compound & space group & method & bulk modulus K [GPa] \\
\hline
Zn$_{2}$V$_{2}$O$_{7}$ & C2/m & ML-r2SCAN+U & 117 \\
Hf2Co2Ga & Immm & ML-r²SCAN & 159 \\
MgAl$_{2}$Sb$_{2}$Se & Imm2 & ML-r2SCAN+rVV10 & 53 \\
HfTiSb & Pnma & ML-r²SCAN & 124 \\
Sc6ZnSb2 & I41/acd & ML-r²SCAN & 73 \\
YSbTe & Pnma & ML-r2SCAN+rVV10 & 64 \\
Na$_{5}$MoO$_{5}$ & C2/m & ML-r2SCAN+U & 64 \\
Cs$_{2}$CdU$_{3}$S$_{8}$ & P$\bar{3}$1m & ML-r²SCAN & 31.1 \\
CoRh$_{4}$Pt & C2/m & ML-r²SCAN & 258 \\
Zr8AlZn7Fe4 & Immm & ML-r²SCAN & 113 \\
GeSiTe$_{3}$ & P$\bar{1}$ & ML-r2SCAN+rVV10 & 14.3 \\
Zn$_{4}$GeS$_{6}$ & Cc & ML-r2SCAN+rVV10 & 59 \\